- copper nickel oxide Cu3Ni4O7 [No. 1], (210)-oriented surface: an ML model of the study of adsorption in HSE06+D4 (starting from r2SCAN's structures) adsorption energy E_ads of CO calculated using HSE06 with the D4 dispersion correction -1.05 eV
- Mg2PbGeN4(010) [No. 31]: an ML model of the study of adsorption in HSE06+D4 (starting from r2SCAN's structures) adsorption energy E_ads of CO calculated using HSE06 with the D4 dispersion correction -1.11 eV